Learned estimates of DFT results (not calculations)

Q: What does ML-RPBE give for a (110)-oriented ZnCuAs surface [No. 62]?
A: The ΔE_N (RPBE) is 1.71 eV.

Task: estimate the ML-r2SCAN meta-GGA result for a (10-10)-oriented Zr₅CdPb₃ surface [No. 193].
Answer: H adsorption energy (r2SCAN) -1.17 eV

Q: What does ML-RPBE give for a (100)-oriented ZrNi surface [No. 225]?
A: The ΔE_Cl (RPBE) is -2.26 eV.

Task: estimate the ML-RPBE result for a (100)-oriented FeNiB₂ surface [No. 51].
Answer: ΔE_N (RPBE) -0.35 eV

Task: estimate the ML model of the study of adsorption in HSE06 (starting from r2SCAN's structures) result for a (010)-oriented YZn₃As₃ surface [No. 40].
Answer: E_ads(O) from HSE06 0.52 eV

Q: What does ML-RPBE give for a (112)-oriented Sr₄BiP₂ surface [No. 122]?
A: The ΔE_H (RPBE) is -0.39 eV.

Q: What does ML-RPBE give for a (107)-oriented Fe₅Zn₄ surface [No. 139]?
A: The ΔE_H (RPBE) is -0.55 eV.

Task: estimate the ML model of the study of adsorption in HSE06 (starting from r2SCAN's structures) result for the (101) surface of SiTeO [I4/mmm].
Answer: CO adsorption energy (HSE06) -0.34 eV